Estimates, from a fitted model

Table. ML-estimated band gap [eV].
EuHF (#12) | 2.2
InP<sub>0.94</sub>Sb<sub>0.06</sub> | 1.2
Li<sub>1.884</sub>Fe<sub>0.0115</sub>Co<sub>0.0269</sub>O | 3.9
Sr<sub>2</sub>Ni(BO<sub>3</sub>)<sub>2</sub> | 4.1
Li<sub>2</sub>Ca<sub>8</sub>B<sub>6</sub>P<sub>2</sub>O<sub>23</sub> | 6.9
In2FeTe4 | 0.9
Ge<sub>0.14</sub>Te<sub>0.2</sub>Pb<sub>0.86</sub>Se<sub>0.8</sub> | 0.27
Ca<sub>2</sub>Mn<sub>0.4</sub>Zn<sub>0.6</sub>Te<sub>3</sub> | 1.9
Lu<sub>0.28</sub>Y<sub>0.72</sub>VO<sub>4</sub> (#141) | 3.7
Rb<sub>3</sub>Ga<sub>2</sub>Cu<sub>3</sub>Br<sub>15</sub> | 2.2
Al<sub>0.02</sub>Ga<sub>0.98</sub>As | 1.4
CsHg<sub>4</sub>As<sub>2.64</sub>I<sub>3.36</sub> | 1.9
Sc<sub>2</sub>Te<sub>2</sub>O<sub>7</sub> | 3.9
MgAsSe3 | 1.9
GaPH<sub>9</sub>C<sub>3</sub>Ta<sub>3</sub> | 2.2
RbGdZn<sub>2</sub>Cd<sub>2</sub>S<sub>6</sub> | 3.0
Tl<sub>0.4</sub>K<sub>1.6</sub>Ga<sub>3</sub>CuSe<sub>6</sub> | 1.8
Cs<sub>2</sub>CaV<sub>4</sub>O<sub>12</sub> | 2.9
HgS<sub>0.77</sub>O<sub>0.23</sub> | 1.8
LiSn3IBr6 | 2.9
In<sub>2</sub>CrTe<sub>3</sub> | 0.36
CrPS<sub>3</sub> | 1.3
Tl<sub>4</sub>PbO<sub>3</sub> | 1.4
W0.92Mo0.08S2 | 2.1
Al2GdBrO4 | 5.7
CsTaSe<sub>2</sub>O<sub>7</sub> | 4.5
Al<sub>0.57</sub>Cd<sub>0.55</sub>Sb<sub>0.45</sub>Te<sub>0.43</sub> | 1.6
K<sub>3</sub>SeClO<sub>4</sub> | 5.2
LuSmS<sub>3</sub> (#62) | 2.2
K<sub>3</sub>Ir<sub>2</sub>O<sub>4</sub> | 0.66
LaV<sub>6</sub>Te<sub>3</sub>S<sub>11</sub> | 0.43
Sr<sub>3</sub>Ga<sub>2</sub>P<sub>4</sub> | 1.6